Values estimated by a neural network (not calculations):

[ML-r²SCAN+U] ZnFeO2 (010) in P-1, from the bulk band edges: ionisation energy = 4.48 eV
[ML-hybrid DFT (HSE06)] Rb3ScCl6 (010) in P21/c, from the bulk band edges: ionisation energy = 7.87 eV
[ML-DFT (r2SCAN)] Ti3Pt4In2Sb2 (111) in Cm, from the bulk band edges: ionisation energy = 4.47 eV
[ML-DFT (r2SCAN)] calcium cyanamide (100) in Pnma, from the bulk band edges: ionisation energy = 5.28 eV
[ML-hybrid DFT (HSE06)] Sc6AlB10N17 (12-2) in P1, from the bulk band edges: ionisation energy = 5.54 eV
[ML-hybrid DFT (HSE06)] Zn4Se3S in R3m, (11-20) surface, from the bulk band edges: ionisation energy = 6.27 eV
[ML-hybrid DFT (HSE06)] PaSb2O6 (10-11) in P-31m, from the bulk band edges: ionisation energy = 5.25 eV
[ML-hybrid DFT (HSE06)] BaMnZnSnF8 in P-1, (-211) surface, from the bulk band edges: ionisation energy = 6.59 eV
[ML-hybrid DFT (HSE06)] strontium yttrium tantalate (10-1) in P21/c, from the bulk band edges: ionisation energy = 6.94 eV
[ML-DFT (r2SCAN)] Be2Sn2AsP3 (20-1) in C2, from the bulk band edges: ionisation energy = 5.15 eV
[ML-DFT (r2SCAN)] Nd2TiO5 in Pnma, (112) surface, from the bulk band edges (remark: 4f levels left out): ionisation energy = 6.27 eV
[ML-r²SCAN+rVV10] vanadium(V) oxyfluoride (001) in P21/c, from the bulk band edges: ionisation energy = 10.38 eV
[ML-DFT (r2SCAN)] BaMgOS (010) in Cmcm, from the bulk band edges: ionisation energy = 5.82 eV
[ML-DFT (r2SCAN)] Cs2TeF7 (10-1) in C2/c, from the bulk band edges: ionisation energy = 6.11 eV
[ML-hybrid DFT (HSE06)] BaSrSn2S6 in P212121, (001) surface, from the bulk band edges: ionisation energy = 6.32 eV
[ML-r²SCAN+rVV10] CdZn2TeSe2 (20-1) in Cc, from the bulk band edges: ionisation energy = 5.71 eV